Surrogate-model predictions

compound  symmetry  system  theory  binding energy (positive if they attract) (Zr_Hf(0) + Cr_i(+1) → Zr_Hf–Cr_i(+1)) [eV]
o-hafnia  Pca2₁  complex formed by interstitial chromium and zirconium substituting for hafnium  ML-predicted hybrid DFT (HSE06)  0.06